{"compound": "amorphous Hf₀.₆₄Ti₀.₂₇Al₀.₀₉OxNy (N/(N+O) = 0.28)", "method": "ML-r2SCAN+rVV10", "remark": "a learned potential made the glass", "ρ [g/cm^3]": 8.0}
{"compound": "amorphous Cr58Co24B18", "method": "ML-DFT-r2SCAN", "remark": "a learned potential made the glass", "ρ [g/cm^3]": 7.1}
{"compound": "amorphous Bi68Si32 oxynitride with 15% N", "method": "ML-r2SCAN+rVV10", "remark": "a learned potential made the glass", "ρ [g/cm^3]": 6.9}
{"compound": "amorphous Mg₀.₆₃La₀.₃₇O₁.₁₈₅", "method": "ML-r2SCAN+rVV10", "remark": "a learned potential made the glass", "ρ [g/cm^3]": 4.7}
{"compound": "Al₁₈Co₇₁Ge₁₁ glass", "method": "ML-DFT-r2SCAN", "remark": "a learned potential made the glass", "ρ [g/cm^3]": 7.7}
{"compound": "amorphous Ge₃₀Sb₃₃Si₉Te₂₈", "method": "ML-r2SCAN+rVV10", "remark": "a learned potential made the glass", "ρ [g/cm^3]": 5.5}
{"compound": "amorphous B₀.₆₁Al₀.₂₆Si₀.₁₃O₁.₅₆₅", "method": "ML-r2SCAN+rVV10", "remark": "a learned potential made the glass", "ρ [g/cm^3]": 2.1}
{"compound": "amorphous Si₀.₇₆Al₀.₁₅Zr₀.₀₉O₁.₉₂₅", "method": "ML-r2SCAN+rVV10", "remark": "a learned potential made the glass", "ρ [g/cm^3]": 2.5}
{"compound": "amorphous Zn₀.₈₁Mg₀.₁₄Sn₀.₀₅O₁.₀₅", "method": "ML-r2SCAN+rVV10", "remark": "a learned potential made the glass", "ρ [g/cm^3]": 5.3}
{"compound": "Al₁₈Cu₆₂Ni₁₂Zr₈ glass", "method": "ML-DFT-r2SCAN", "remark": "a learned potential made the glass", "ρ [g/cm^3]": 7.6}
{"compound": "Cu₆₆W₃₄ glass", "method": "ML-DFT-r2SCAN", "remark": "a learned potential made the glass", "ρ [g/cm^3]": 13.0}
{"compound": "amorphous Nb₀.₄₄Ga₀.₃₉Si₀.₁₇O₂.₀₂₅", "method": "ML-r2SCAN+rVV10", "remark": "a learned potential made the glass", "ρ [g/cm^3]": 4.1}
{"compound": "amorphous Sb₁₀Si₄Te₈₆", "method": "ML-r2SCAN+rVV10", "remark": "a learned potential made the glass", "ρ [g/cm^3]": 5.6}
{"compound": "amorphous Ge₂₀Si₂₈Te₅₂", "method": "ML-r2SCAN+rVV10", "remark": "a learned potential made the glass", "ρ [g/cm^3]": 4.6}
{"compound": "amorphous BOxNy (N/(N+O) = 0.26)", "method": "ML-r2SCAN+rVV10", "remark": "a learned potential made the glass", "ρ [g/cm^3]": 2.0}
{"compound": "amorphous Nb51Hf26La23 oxide", "method": "ML-r2SCAN+rVV10", "remark": "a learned potential made the glass", "ρ [g/cm^3]": 6.1}
{"compound": "amorphous Ta₀.₇₈Zr₀.₂₂O₂.₃₉", "method": "ML-r2SCAN+rVV10", "remark": "a learned potential made the glass", "ρ [g/cm^3]": 7.2}
{"compound": "amorphous Si₀.₅₇Mg₀.₄₃OxNy (N/(N+O) = 0.43)", "method": "ML-r2SCAN+rVV10", "remark": "a learned potential made the glass", "ρ [g/cm^3]": 2.9}
{"compound": "amorphous Al₀.₄₇Hf₀.₃₃Y₀.₂O₁.₆₆₅", "method": "ML-r2SCAN+rVV10", "remark": "a learned potential made the glass", "ρ [g/cm^3]": 6.0}
{"compound": "amorphous B₂₁Co₂₂Ni₁₉P₃₈", "method": "ML-DFT-r2SCAN", "remark": "a learned potential made the glass", "ρ [g/cm^3]": 5.6}
{"compound": "amorphous Ga₃₄Se₃₀Te₃₆", "method": "ML-r2SCAN+rVV10", "remark": "a learned potential made the glass", "ρ [g/cm^3]": 5.1}
{"compound": "amorphous Y₀.₈₅Ge₀.₁₅O₁.₅₇₅", "method": "ML-r2SCAN+rVV10", "remark": "a learned potential made the glass", "ρ [g/cm^3]": 5.1}
{"compound": "amorphous Sn₀.₄₄Zn₀.₄₅Zr₀.₁₁O₁.₅₅", "method": "ML-r2SCAN+rVV10", "remark": "a learned potential made the glass", "ρ [g/cm^3]": 6.1}
{"compound": "amorphous Ta₀.₆₈Y₀.₁₇Zr₀.₁₅O₂.₂₅₅", "method": "ML-r2SCAN+rVV10", "remark": "a learned potential made the glass", "ρ [g/cm^3]": 7.2}
{"compound": "amorphous Hf₀.₆₁Al₀.₃₉OxNy (N/(N+O) = 0.06)", "method": "ML-r2SCAN+rVV10", "remark": "a learned potential made the glass", "ρ [g/cm^3]": 7.6}
{"compound": "amorphous Te₀.₆₁Bi₀.₃₁Ti₀.₀₈O₁.₈₄₅", "method": "ML-r2SCAN+rVV10", "remark": "a learned potential made the glass", "ρ [g/cm^3]": 6.4}
{"compound": "Co₇₀Ni₁₂Ta₈Zr₁₀ glass", "method": "ML-DFT-r2SCAN", "remark": "a learned potential made the glass", "ρ [g/cm^3]": 9.6}
{"compound": "amorphous Ta₀.₃₉Si₀.₂₈Li₀.₁₈Ca₀.₁₅O₁.₇₇₅", "method": "ML-r2SCAN+rVV10", "remark": "a learned potential made the glass", "ρ [g/cm^3]": 5.1}
{"compound": "amorphous As₁₁S₂₈Sb₆₁", "method": "ML-r2SCAN+rVV10", "remark": "a learned potential made the glass", "ρ [g/cm^3]": 5.2}
{"compound": "amorphous Al₀.₆₄Ga₀.₂₂Hf₀.₁₄O₁.₅₇", "method": "ML-r2SCAN+rVV10", "remark": "a learned potential made the glass", "ρ [g/cm^3]": 4.8}
{"compound": "Co₁₆Fe₅₃P₁₃Zn₁₈ glass", "method": "ML-DFT-r2SCAN", "remark": "a learned potential made the glass", "ρ [g/cm^3]": 7.5}
{"compound": "amorphous Li33Ni32Al26Si9 oxide", "method": "ML-r2SCAN+rVV10", "remark": "a learned potential made the glass", "ρ [g/cm^3]": 3.4}